Neither calculated nor measured, every value below is a machine-learned model's estimate of what the named method would find. Some random noise has been added.

The entry for Pt at an interstitial site adjacent to Ti at an interstitial site in alpha-GaN records the estimated HSE06 binding energy (positive if they attract) (between neutral defects) as 2.2 eV.
Property: separation energy per unit area (after relaxation, impurity kept on the side that minimizes the energy); system: the Ir(111)/anti-CdI2-structured Ta2C(0001) interface after the addition of O at 8.6 atoms per nm² (remark: this method has passed no lab check, and failed one on pairs that react); estimated r2SCAN+rVV10 value: 1.32 J m-2.
What does estimated r²SCAN give for the segregation energy of the Mo/Ge(001) interface with a single Bi atom replacing Ge (remark: an idealized interface)? -0.98 eV.
When a cluster of two P substituted next to a vacancy in diamond cubic silicon with one Pd atom in an interstitial position attached (remark: all defects neutral) is treated with estimated HSE06, the interstitial-to-cluster binding energy is about 3.67 eV.
The work of separation after relaxation obtained with estimated r²SCAN for the In(101)/zircon-structured HfSiO4(101) stack with 4.0 F atoms per square nanometre between the layers (remark: not checked against measurements) is about 1.6 J m-2.
Estimated HSE06 predicts the binding energy (positive if they attract) (between neutral defects) for a W(Al)-H(O) pair in alpha-Al2O3 to be 0.6 eV.
Estimated Eb (neutral pair from neutral constituents, energy released on pairing) for Ba on Si's site next to Y on Si's site in diamond cubic Si (Fd-3m) (estimated HSE06): about 2.3 eV.
The estimated HSE06 data give the interstitial-to-cluster binding energy for the defect in diamond-cubic Ge (Fd-3m) made by adding a single O interstitial to a vacant site bordered by two B in substitutional positions (remark: all defects neutral) as 3.8 eV.
For the complex binding energy for neutral pair from neutral constituents (> 0 is attractive) of the complex formed by a zinc-site vacancy and an iron dopant on a zinc site in wurtzite ZnO, estimated HSE06 yields 3.2 eV.
